Surrogate-model predictions

ML-HSE06 predicts that B on Ge's site next to Pd on Ge's site in zinc-blende SiGe (F-43m) (an ordered alloy) (remark: shallow levels aren't counted) has a charge-state transition level (-1/-2) under the CBM of 0.26 eV.
surrogate HSE06 gives the Zr_Al–Sn_Al complex in corundum (Al2O3) (remark: shallow levels aren't counted) a charge-state transition level (+2/0) under the CBM of 3.3 eV.
ML-predicted HSE06 predicts that Be on Sn's site next to Zr on Sn's site in rutile SnO2 (P42/mnm) (remark: shallow levels aren't counted) has a charge-state transition level (0/-1) under the CBM of 1.7 eV.
surrogate HSE06 gives the Ga_W–Fe_W complex in 2H-WS2 (remark: shallow levels aren't counted) a charge-state transition level (-1/-2) under the CBM of 0.93 eV.
surrogate HSE06 predicts that the V_C–Se_C complex in cubic diamond (C) (remark: shallow levels aren't counted) has a charge-state transition level (+1/0) under the CBM of 4.21 eV.
ML-predicted HSE06 predicts that Cu on Zr's site next to In on Zr's site in monoclinic ZrO2 (P21/c) (remark: shallow levels aren't counted) has a charge-state transition level (-3/-4) under the CBM of 1.95 eV.
estimated HSE06 predicts that a complex of a vanadium interstitial defect and substitutional fluorine on the oxygen site in rhombohedral LaAlO3 (No. 167) (remark: shallow levels aren't counted) has a charge-state transition level (+3/+2) under the CBM of 2.13 eV.
ML-HSE06 predicts that the Zr_Al–Fe_Al complex in AlN (remark: shallow levels aren't counted) has a charge-state transition level (0/-1) under the CBM of 0.76 eV.
ML-predicted HSE06 predicts that the Cu_i–Pd_Si complex in Si (remark: shallow levels aren't counted) has a charge-state transition level (+1/0) under the CBM of 0.66 eV.
estimated HSE06 predicts that the Be_i–Mg_C complex in 3C-SiC (No. 216) (remark: shallow levels aren't counted) has a charge-state transition level (+1/0) under the CBM of 1.43 eV.